This document contains no calculations or measurements, only machine-learned estimates of what each named method would give. Some random noise has been added.

ML-DFT-r2SCAN relaxed separation work for LiTaO3(11-20) covered first with an amount of fluorine equivalent to 0.56 ML and then with TiN(001) (remark: not checked against measurements): about 0.6 J/m².
With exchange and correlation described by ML-DFT-r2SCAN, the relaxed separation work (lower of the values for leaving the impurity on the film or on the substrate) for the W(110)/rock salt-type TaN(110) junction incorporating sulfur impurities at 2.4e14 cm⁻² (remark: not checked against measurements) is about 1.9 J/m².
Question: For the Ir(111)-on-baddeleyite-type HfO2(111) interface carrying nitrogen at a coverage of 1/4 ML (remark: this method failed a lab check: a work of adhesion's change between two substrates), what is the impurity-modified work of separation in ML-r²SCAN+rVV10? Answer: 0.9 J/m².
For B-ended ScB2(0001) covered first with 1.3e15 atoms/cm² of sulfur and then with Sn(100) (remark: this method has passed no lab check, and failed one on pairs that react), we find the ML-r²SCAN+rVV10 work of adhesion (energy per area to part the interface into relaxed surfaces, leaving the impurity where the energy is lower) to be about 0.4 J/m².
ML-DFT-r2SCAN relaxed adhesion energy (work per area to split the interface, minimized over which surface keeps the impurity) for Sb(0001) in contact with LaOBr(001) across an interface containing an amount of magnesium equivalent to 1.56 ML (remark: not checked against measurements): about 0.2 J/m².
